compound	space group	system	method	remark	result
Ca4P2Te	Fd-3m	-	ML-r2SCAN and r2SCAN+rVV10	-	static dielectric constant κ 8.7
NaHf2(AsO4)3	R-3c	F on O's site	ML-r2SCAN with HSE06 band edges	further charges may be stable	transition level ε(0/−) measured from the VBM 3.36 eV
melt-quenched amorphous Ge12As2S63Se23	-	-	ML-r2SCAN with HSE06's shift	a learned potential made the glass; this method failed a lab check	predicted E_Tauc 2.13 eV
I4/mmm La2O2Te(103) on P-4m2 CdZnTe2(100) [zincblende (110)], fit 3	-	-	ML-r2SCAN+rVV10 with HSE06 band edges	-	valence band offset (La2O2Te relative to CdZnTe2) -0.20 eV
orthorhombic phosphorus (P)	Cmce	dilute Ti dopant	ML-r2SCAN+rVV10	-	heat of solution with respect to the pure elemental solute -0.66 eV
In0.1875Al0.1875Ga0.625Sb/InAs0.875Sb0.125 heterostructure, (001) orientation, at the in-plane lattice constant of GaSb	-	-	ML-HSE06 + SOC	this method failed a lab check	valence band offset (In0.1875Al0.1875Ga0.625Sb relative to InAs0.875Sb0.125) 0.44 eV
amorphous Hf50B27Si23 oxide	-	-	ML-r2SCAN with HSE06's shift	a learned potential made the glass; this method failed a lab check	predicted E_Tauc 5.92 eV
trigonal Ni2Rh7	P-31m	-	ML-r²SCAN	-	intrinsic resistivity at 300 K 13.1 μΩ·cm